# ML estimates for materials that may not exist

| compound | space group | system | method | remark | result |
|---|---|---|---|---|---|
| O8SiSn3 | Immm | point defect V_Sn⁰, Sn-rich | ML-r²SCAN | - | E_form 11.32 eV |
| melt-quenched amorphous Ge11Te22Se67 (at.%) | - | - | ML-r²SCAN with HSE06's shift | a learned potential made the glass; this method failed a lab check | predicted Eg (Tauc) 1.13 eV |
| melt-quenched amorphous (Y2O3)0.342(TiO2)0.43(SiO2)0.228 | - | - | ML-r²SCAN | a learned potential made the glass | static dielectric constant 18.0 |
| yttrium indium silicide (Y5In2Si2) | Cmce | - | ML-r²SCAN | - | intraband plasma frequency 2.14 eV |
| melt-quenched amorphous As38Se17S45 (at.%) | - | - | ML-r²SCAN+D3 | a learned potential made the glass | predicted energy gap excluding band tails 1.95 eV |
| amorphous W54In46 oxide | - | - | ML-r²SCAN+rVV10 | a learned potential made the glass | tensile modulus 56 GPa |
| tetragonal LaOF (001) on a half-Heusler NbFeSb (100) substrate, lattice match 2 | - | - | ML-r²SCAN+rVV10 | this method failed a lab check | ideal work of separation 1.38 J m-2 |
| Al20Au9Ca6Ru5Sr10 | P-4m2 | - | ML-r²SCAN | - | intraband plasma frequency 2.57 eV |